# Learned estimates of DFT results for possibly hypothetical materials (not first-principles results)

According to ML-r2SCAN + spin-orbit coupling, orthorhombic Pu₂LiRbS₄ in Cmcm has a SOC-induced valence-band spin splitting of 0.00 meV. At the ML-DFT (r2SCAN) level, ZnPd6In5 in Cmmm shows an electronic DOS at the Fermi energy of 0.325 per eV per atom. At the ML-DFT (r2SCAN) level, the (001) facet of orthorhombic YBO₃ in Pnma shows a scalar surface stress ½ Tr f (positive if tensile) of 1.33 N/m. According to ML-DFT (r2SCAN), orthorhombic UAgSmO₅ in Pca2₁ has an electron density-of-states effective mass of 24.2 m₀.